Surrogate-model predictions

Within ML-predicted r2SCAN+rVV10, the tetragonal ZnSb₂O₆ (100)/orthorhombic InI (010) interface is found to have a work of separation of 0.6 J/m^2. the orthorhombic NiGe (001)/tetragonal CrO₂ (110) interface was studied in ML-predicted r2SCAN+rVV10, where its work of separation equals 1.68 J/m^2. Within ML-predicted r2SCAN+rVV10, the tetragonal NbRu (110)/orthorhombic Y₄C₅ (010) interface is found to have a work of separation of 3.92 J/m^2. the SnSe (100) [Pnma]/rhombohedral Ca₂PI (101̄4) interface was studied in ML-predicted r2SCAN+rVV10, where its work of separation equals 0.67 J/m^2. the cubic Co₂FeSi (111)/tetragonal NiF₂ (100) interface was studied in ML-predicted r2SCAN+rVV10 (remark: this method failed a lab check: work of separation), where its work of separation equals 0.8 J/m^2. Within ML-predicted r2SCAN+rVV10, the cubic Th (111)/cubic ZrCoBi (100) interface (remark: this method failed a lab check: work of separation) is found to have a work of separation of 2.52 J/m^2. Within ML-predicted r2SCAN+rVV10, the cubic FeSi (110)/trigonal MgI₂ (011̄1) interface is found to have a work of separation of 0.45 J/m^2. Within ML-predicted r2SCAN+rVV10, the cubic PdGa (100)/cubic Ir (100) interface is found to have a work of separation of 3.91 J/m^2.